# Neural-network predictions for possibly hypothetical materials (not calculations)

[ML-r2SCAN+rVV10 with HSE06 band edges] interface between nickel (111) and X2 oxyorthosilicate-structured yttrium orthosilicate (1̄11): n-type Schottky barrier height = 3.06 eV